Surrogate-model predictions

ML-estimated r2SCAN run on GeO2 in P3121, migration of interstitial molybdenum, α-quartz, charge +3 finished: kinetic barrier to long-range diffusion = 1.12 eV